# Surrogate-model predictions for materials that may not exist (not simulated directly)

BaPdZnIn2 (R-3m) | ML-r2SCAN meta-GGA | elastic shear modulus 18.6 GPa
amorphous Ge73Zn27 oxide | ML-r2SCAN meta-GGA (remark: a learned potential made the glass) | low-frequency dielectric constant 8.3
Tl2Cu(H2P2O7)2·2H2O (P-1) | ML-r2SCAN meta-GGA | static dielectric constant ε_0 8.1
C11H10CdN2O5 (P-1), (0 0 1)-oriented surface, from the bulk band edges | ML-HSE06 hybrid DFT | ionisation energy 6.82 eV
BP (F-43m), Ir on B's site | an ML model of the study of a defect (r²SCAN, against HSE06's band edges) (remark: further charges may be stable) | defect formation energy at mid-gap under the most favorable growth conditions 3.78 eV
LaHfSiOxNy glass (La:Hf:Si = 72:14:14, O:N = 62:38) | ML-r²SCAN+rVV10 (remark: a learned potential made the glass) | energy of formation from the elements -2.81 eV/atom
Au3Zn/Si (110) metal-semiconductor junction | ML-r2SCAN meta-GGA | interfacial energy 0.59 J/m^2
CdS2 (Pa-3), substitutional Cl on the S site (Cl_S) | ML-HSE06 hybrid DFT (remark: further charges may be stable) | (+/0) level relative to the valence band maximum 0.25 eV
TlSc3O5 (Cmcm) | ML-r2SCAN meta-GGA | average electron effective mass 0.95 mₑ
BeAl2O4 (100) with a Rh (001) overlayer | ML-r²SCAN+rVV10 with HSE06 band edges | n-type barrier height 5.41 eV
lanthanum cobaltate (Pnma) | ML-r2SCAN meta-GGA | electronic dielectric permittivity ε_el (r2SCAN meta-GGA) 8.3
FrCsYCuCl6 (P21), (1 0 -3)-oriented surface | ML-r²SCAN+rVV10 | ionisation energy 4.61 eV
ZnSnSiO5 (C2/c), (10-1) surface | ML-r2SCAN meta-GGA | surface energy γ 1.17 J/m^2
Sr4Sc2Sb5 (I4/mcm), (1 1 2)-oriented surface | ML-RPBE | nitrogen adsorption energy calculated with the RPBE functional -0.12 eV
Ni2PTe2 (P63/mmc) | ML-r²SCAN+rVV10 | formation energy from the elements -0.28 eV/atom
Li6MnV2O6 (P-3) | ML-r²SCAN+U and HSE06 | static dielectric constant ε_0 11.8